{"compound": "Mg2BrCl3", "space_group": "R-3m", "system": "lithium replacing magnesium (Li_Mg)", "method": "ML-r2SCAN+rVV10 with HSE06 band edges", "remark": "further charges may be stable", "transition level ε(0/-) measured from the VBM [eV]": 1.56}
{"compound": "amorphous Ni42Ta33B25", "method": "ML-DFT (r2SCAN)", "remark": "a learned potential made the glass", "volumetric mass density [g/cc]": 12.26}
{"compound": "HgTe", "space_group": "Pmmn", "system": "(001) surface", "method": "ML-r2SCAN+rVV10", "work function Φ [eV]": 4.97}
{"compound": "LaCd", "space_group": "P4/mmm", "method": "ML-DFT (PBEsol)", "formation energy per atom [eV atom⁻¹]": -0.33}
{"compound": "Ti2IrAg2", "space_group": "I4/mmm", "method": "ML-DFT (r2SCAN)", "bulk modulus B [GPa]": 146}
{"compound": "CaInFeVO6", "space_group": "Pc", "system": "neutral calcium vacancy (Vac_Ca), Ca-rich", "method": "ML-r2SCAN+U", "ΔE_f [eV]": 6.54}
{"compound": "RbNa3Ga4O8", "space_group": "I41md", "system": "single Rb ↔ Ga site swap, charge: 0", "method": "ML-DFT (r2SCAN)", "defect formation energy E_form of a closely spaced antisite pair [eV]": 3.92}
{"compound": "K2CeUO6", "space_group": "Fm-3m", "method": "ML-hybrid DFT (HSE06)", "estimated VBM–CBM gap [eV]": 3.73}